Provenance: each value below was estimated by a machine-learned model emulating the named method, and none was calculated or measured. Some random noise has been added.

ML-HSE06 puts the binding energy (drop in energy from two distant neutral defects to one neutral pair) for Bi occupying one O site immediately neighbouring one Mo atom in an interstitial position in hexagonal La2O3 at 3.6 eV.
In the case of the Nb interstitial and interstitial H in adjacent positions in the wurtzite AlN lattice, the association energy (energy released on pairing, with all species neutral) from ML-HSE06 is 2.21 eV.
For the Sc_i defect in the first coordination shell of the N_i defect in zinc-blende ZnTe, the binding energy (neutral pair relative to its separate neutral parts, positive if bound) at the ML-HSE06 level of theory is about 3.9 eV.
ML-HSE06 puts the pair binding strength (energy by which the neutral pair lies below its separate neutral constituents) for interstitial Na in the first coordination shell of the Cl-on-O substitution in litharge-type SnO at 0.4 eV.
This section concerns an interstitial N atom paired with the Ti monovacancy at nearest-neighbour distance in tetragonal SrTiO3, whose complex binding energy (sum of the two neutral formation energies minus that of the neutral pair) in ML-HSE06 is 3.7 eV.
With exchange and correlation described by ML-HSE06, the pair binding energy (energy of the isolated neutral defects minus that of the neutral pair) for a complex of an extra W atom between lattice sites and the H-on-O substitution at nearest-neighbour separation in TiO2 (I41/amd) is about 1.2 eV.
The ML-HSE06 value of the neutral-pair binding energy for an interstitial Ti atom and a single Pd interstitial on neighbouring sites in Cu2O is 2.2 eV.
The association energy (energy released on pairing, with all species neutral) for the Ag_i defect and a single O vacancy side by side in bixbyite In2O3, according to ML-HSE06, is about 1.4 eV.
ML-HSE06 predicts the pair binding energy (energy of the isolated neutral defects minus that of the neutral pair) for a complex of substitutional H on the S site and the Co adatom at nearest-neighbour separation in monolayer MoS2 to be 1.8 eV.
The entry for the first-neighbour pair formed by Al occupying one Si site and a vacancy left by a missing N atom in Si2N2O (Cmc21) records the ML-HSE06 neutral complex binding energy as 2.9 eV.
The defect-defect binding energy that ML-HSE06 assigns to the Ni_Al substitutional defect as a nearest neighbour of Cu substituting for Al in AlAs (remark: all defects neutral) is about -0.1 eV.
As for the Ce vacancy as a nearest neighbour of a single C atom replacing Ce in CeO2 (Fm-3m), the neutral-pair binding energy with ML-HSE06 comes out at 4.4 eV.
Using ML-HSE06, we find that the neutral-pair binding energy (positive when the pair is more stable than its separate neutral parts) for vanadium occupying one Mo site and an extra Fe atom on the monolayer in adjacent positions in the monolayer MoSe2 lattice is about 2.2 eV.
The neutral-state binding energy that ML-HSE06 assigns to a complex of an interstitial Cu atom and a single Li interstitial at nearest-neighbour separation in hexagonal La2O3 is 1.3 eV.
